These calculated values have been blurred a little, so none is exact

Task: estimate the approximate HSE result for the (Ta_{Hf} + Si_{Hf}) complex in HfO2 (#29) (remark: some electrons of Si_Hf–Ta_Hf(-4) may be the host's own; the host may rearrange around Si_Hf–Ta_Hf(-4)).
Answer: E(−2/−4) - E_VBM 4.86 eV

Task: estimate the approximate HSE result for Mn on Ga's site next to a vacancy of N in wurtzite GaN (P63mc).
Answer: acceptor ionization energy (0/−1) 3.54 eV